Estimated by a model fitted to DFT

Q: What does ML-HSE06 give for diffusion of interstitial arsenic in C (Fd-3m) (diamond-cubic, +3 charge state)?
A: The migration barrier is 3.69 eV.

Task: estimate the surrogate HSE06 result for diffusion of gallium-site manganese via gallium vacancies in Ga2O3 (C2/m) (β-phase, +1 charge state).
Answer: migration barrier 2.62 eV

Task: estimate the ML-estimated r2SCAN result for diffusion of interstitial sulfur in CdTe (F-43m) (zinc-blende, neutral).
Answer: migration barrier 0.59 eV

Q: What does estimated r2SCAN give for diffusion of interstitial palladium in HfO2 (Pca2_1) (polar orthorhombic, neutral)?
A: The migration barrier is 1.12 eV.